Machine-learning estimates, not calculations

Calculations on the Be_C-N_i complex in 4H-silicon carbide (P6_3mc) with ML-predicted HSE06 yield a pair binding energy (n-type limit, EF = Ec, positive means attraction) of -0.47 eV.